# Predictions of a model fitted to DFT for materials that may not exist (not simulated directly)

At the ML-r2SCAN on a learned potential's paths level, O migration by the vacancy mechanism in Bi2SO6 (Aea2) (charge: -2, path: the easiest) shows a migration barrier of 0.37 eV. At the ML-HSE06 on a learned potential's paths level, Te_i migration in cubic BeZn3Te4 (P-43m, no. 215) (path: the easiest) shows a migration barrier of 0.21 eV. According to ML-r2SCAN+U on a learned potential's paths, Zn migration by the interstitial mechanism in Zn2CdTa2O8 (C2/c) (charge: 2, path: the easiest) has a migration barrier of 0.74 eV. According to ML-r2SCAN+rVV10 on a learned potential's paths, Y_i migration in orthorhombic YS3 (Cmcm, no. 63) (path: the easiest) has a migration barrier of 0.97 eV.